Formula & Theory & Remark & Predicted Tauc optical gap [eV] \\
\hline
a-Ti0.69Hf0.31O2 & ML-r²SCAN with HSE06's shift & a learned potential made the glass; this method failed a lab check & 4.1 \\
amorphous Nb81Mo19 oxide & ML-r²SCAN with HSE06's shift & a learned potential made the glass; this method failed a lab check & 4.0 \\
a-Ti0.75La0.25O1.88 & ML-r²SCAN with HSE06's shift & a learned potential made the glass; this method failed a lab check & 4.2 \\
amorphous Ge54Se25Sb21 & ML-r²SCAN with HSE06's shift & a learned potential made the glass; this method failed a lab check & 0.4 \\
amorphous Sn8S69Se23 & ML-r²SCAN with HSE06's shift & a learned potential made the glass; this method failed a lab check & 1.8 \\
a-Hf0.43Si0.42Ta0.08La0.07O2 & ML-r²SCAN with HSE06's shift & a learned potential made the glass; this method failed a lab check & 5.6 \\
a-Se0.93Ag0.07 & ML-r²SCAN with HSE06's shift & a learned potential made the glass; this method failed a lab check & 1.1 \\
amorphous zirconium magnesium oxynitride (Mg/(Zr+Mg) = 0.21, N/(N+O) = 0.13) & ML-r²SCAN with HSE06's shift & a learned potential made the glass; this method failed a lab check & 4.0 \\